Estimated by a model fitted to DFT

formula, method, remark, result
film of cubic LaTe(100) on D022 NbGa₃(112), ML-estimated r2SCAN+rVV10, -, work of interfacial separation 1.49 J/m²
film of α-GaGeTe(0001) on rhombohedral Sr₂NI(0001), ML-estimated r2SCAN+rVV10, -, work of interfacial separation 0.17 J/m²
Pm-3m AuZn(111) on I-42d ZnGeP2(110), ML-estimated r2SCAN+rVV10, this method failed a lab check: work of separation, work of interfacial separation 1.58 J/m²
LaAlO₃(11−20) (rhombohedral perovskite structure)–Pd(001) interface, ML-estimated r2SCAN+rVV10, this method failed a lab check: a work of adhesion's change between two substrates, work of separation (WoS) 1.42 J/m²
film of L12 Ni₃Si(111) on cubic SrPd₂(111), ML-estimated r2SCAN+rVV10, -, work of interfacial separation 2.35 J/m²
film of trigonal Li₂ZrF₆(10-11) on monoclinic Y₂GeO₅(20-1), ML-estimated r2SCAN+rVV10, -, work of interfacial separation 1.31 J/m²
film of fcc Ag(111) on hexagonal CdS(0001)A, ML-estimated r2SCAN+rVV10, this method failed a lab check: work of separation, work of interfacial separation 0.92 J/m²
Ni₂Si(210) (Co2Si structure)–TiAl(101) interface, ML-estimated r2SCAN+rVV10, "this method has passed no lab check, and failed one on pairs that react", work of separation (WoS) 3.74 J/m²
film of tetragonal Mo₅Ge₃(101) on trigonal BaMg₂Sb₂(0001), ML-estimated r2SCAN+rVV10, this method failed a lab check: work of separation, work of interfacial separation 1.53 J/m²
film of B2 VTc(100) on cubic InAs(110), ML-estimated r2SCAN+rVV10, this method failed a lab check: work of separation, work of interfacial separation 2.83 J/m²
film of orthorhombic TiGe₂(111) on hexagonal C(0001), ML-estimated r2SCAN+rVV10, -, work of interfacial separation 0.42 J/m²
film of fcc Pd(100) on cubic TiW(110) [bcc (110)], ML-estimated r2SCAN+rVV10, -, work of interfacial separation 5.35 J/m²
Pm-3m TiTc(100) on R-3c Ni3C(10-14), ML-estimated r2SCAN+rVV10, -, work of interfacial separation 4.51 J/m²
film of orthorhombic Y₄C₅(100) on orthorhombic CuSbS₂(001), ML-estimated r2SCAN+rVV10, this method failed a lab check: work of separation, work of interfacial separation 1.53 J/m²
I4/mcm Mo5Si3(101) on P-31m Ta2N(10-10), ML-estimated r2SCAN+rVV10, -, work of interfacial separation 4.92 J/m²
film of cubic Yb(111) on rock-salt PaN(111), ML-estimated r2SCAN+rVV10, -, work of interfacial separation 1.8 J/m²
film of orthorhombic CuTe(001) on hexagonal Ho(0001), ML-estimated r2SCAN+rVV10, -, work of interfacial separation 1.92 J/m²
Fm-3m Ca(100) on R-3m RbDyS2(10-11), ML-estimated r2SCAN+rVV10, this method failed a lab check: work of separation, work of interfacial separation 1.01 J/m²
film of cubic SrHg(110) on hexagonal Zr₅Si₃(10-10), ML-estimated r2SCAN+rVV10, -, work of interfacial separation 2.06 J/m²
film of trigonal ZrSe₂(0001) on hexagonal BeO(11-20), ML-estimated r2SCAN+rVV10, -, work of interfacial separation 0.28 J/m²
film of fcc Pd(111) on orthorhombic BaPd(010), ML-estimated r2SCAN+rVV10, -, work of interfacial separation 2.2 J/m²
film of cubic TiRu(100) on orthorhombic LaAsTe(100), ML-estimated r2SCAN+rVV10, this method failed a lab check: work of separation, work of interfacial separation 2.72 J/m²
film of bcc Nb(110) on β-PbF₂(111), ML-estimated r2SCAN+rVV10, this method failed a lab check: work of separation, work of interfacial separation 1.6 J/m²
film of hexagonal Co(0001) on hexagonal Ti(10-10), ML-estimated r2SCAN+rVV10, -, work of interfacial separation 4.91 J/m²